In place of calculations or measurements, all entries below give a machine-learned model's estimate of what the named method would yield. Some random noise has been added.

Result for O on C's site next to interstitial Co in 4H-SiC (P63mc), ML-HSE06 level, pairing energy (positive if bound) for neutral defects: 2.2 eV.
In the case of interstitial Na next to interstitial Pt in α-quartz SiO2 (P3221), the complex binding energy for neutral defects (positive means attraction) from ML-HSE06 is 1.6 eV.
As for a single gold interstitial at the junction of RhGe and SiGe(110) (remark: an idealized interface), the segregation energy (dopant energy at the best interface site minus that inside the semiconductor) with ML-r2SCAN comes out at -3.0 eV.
The table lists the ML-HSE06 interstitial trapping energy (energy before capture minus energy after, neutral charge states throughout) for one gold atom in an interstitial position held at a vacancy whose nearest neighbours include four B in diamond-cubic germanium as about 4.1 eV.
ML-r2SCAN predicts the separation energy per unit area (after relaxation, impurity kept on the side that minimizes the energy) for the Sb(0001)/Co2Si-structured Ni2Si(100) stack with hydrogen at 10.8 atoms per nm² between the layers (remark: not checked against measurements) to be 0.5 J/m².
